Estimates for ideal, clean interfaces

We ran estimated r2SCAN+rVV10 on the Nb4O5 (100)/MnIr (101) interface and found that its work of separation is 3.19 J/m².

We ran estimated r2SCAN+rVV10 on the TiO2 (100) (P42/mnm)/CuInTe2 (110) interface and found that its work of separation is 0.49 J/m².

When the PbTi3O7 (100)/CdF2 (110) interface is calculated with estimated r2SCAN+rVV10, the work of separation is 1.23 J/m².

When the IrSi (010)/Ti2GaN (0001) interface is calculated with estimated r2SCAN+rVV10, the work of separation is 4.97 J/m².

We ran estimated r2SCAN+rVV10 on the SrZn2P2 (0001)/K2PdCl6 (111) interface and found that its work of separation is 0.77 J/m².

We ran estimated r2SCAN+rVV10 on the LaRh (010)/Ge (100) interface (remark: this method failed a lab check: work of separation) and found that its work of separation is 3.08 J/m².

We ran estimated r2SCAN+rVV10 on the Cu (111)/ScSb (100) interface and found that its work of separation is 1.92 J/m².

We ran estimated r2SCAN+rVV10 on Cu (111) bonded to KCl (001) (remark: this method failed a lab check: a work of adhesion's change between two substrates) and found that its work of separation is 0.37 J/m².